Surrogate-model predictions for materials that may not exist (not simulated directly).

ML-r²SCAN run on La2Au16Rh (P4mm) finished: largest principal value of ω_p = 4.12 eV
ML-r²SCAN run on PdHfSi4 (P6/mmm) finished: largest principal value of ω_p = 5.19 eV
ML-r²SCAN run on Au6RhBa12 (R-3) finished: largest principal value of ω_p = 1.61 eV
ML-r²SCAN run on Rh4Zn3CuLa2 (P-4m2) finished: largest principal value of ω_p = 3.72 eV
ML-r²SCAN run on GaAg5Co6 (Cmmm) finished: largest principal value of ω_p = 5.43 eV
ML-r²SCAN run on RuPd2Cu4CrPr4 (C2/m) finished: largest principal value of ω_p = 2.86 eV
ML-r²SCAN run on Zn9AlMn2 (P4/mmm) finished: largest principal value of ω_p = 5.16 eV
ML-r²SCAN run on BaFSn5 (P4/mmm) finished: largest principal value of ω_p = 5.81 eV
ML-r²SCAN run on Al2Au4Ba (I4/mmm) finished: largest principal value of ω_p = 5.39 eV
ML-r2SCAN+rVV10 run on Sn2In6Pd (P-62m) finished: largest principal value of ω_p = 6.21 eV
ML-r²SCAN run on Pt12ZrMg5HfBa5 (Immm) finished: largest principal value of ω_p = 3.71 eV
ML-r²SCAN run on Sn5Ni5La3Ca2 (P4/nmm) finished: largest principal value of ω_p = 3.32 eV